At the ML-GGA-PBEsol level, a (11-20) slab of AcGe2 (P6/mmm) shows an electron work function of 3.47 eV.